Values estimated by a neural network (not simulated directly):

Compound & Symmetry & System & Method & Remark & Result \\
\hline
AlAs0.4375P0.5625/Si0.1875Ge0.8125 on Ge(001) & - & - & ML-HSE06 + SOC & this method failed a lab check & valence band offset (first layer relative to the second layer) -1.21 eV \\
crystalline Pd on amorphous HfO2 with 4.5 O/nm² between them & - & - & ML-r2SCAN & a learned potential made the glass & ideal work of separation with unrelaxed surfaces 1.87 J m⁻² \\
Ca3GeO & Pm-3m & Sb on Ge's site & ML-r²SCAN with HSE06 band edges & further charges may be stable & donor level (+/0) above Ev 0.47 eV \\
monolayer MoSe2 on Hf(0001) & - & - & ML-r²SCAN+rVV10 with HSE06 band edges & this method failed a lab check & Schottky barrier Φn 0.76 eV \\
SrCS2 & R-3m & Li on Sr's site, in the growth that favours it most & ML-r²SCAN with HSE06 band edges & further charges may be stable & formation energy with the Fermi level at midgap 0.61 eV \\
Cu6Zn5 & Immm & (112) surface & ML-RPBE & - & ΔE_H (RPBE) -0.05 eV \\
Rh₃Ir₃Co₄Sc₃Hf₃ & F4̄3m, cubic & - & ML-HSE06 & - & estimated Eg 0.00 eV \\
hexagonal Sr (0001) deposited on tetragonal KAlF₄ (001) & - & - & ML-r²SCAN+rVV10 with HSE06 band edges & this method failed a lab check & Schottky barrier Φn 3.06 eV \\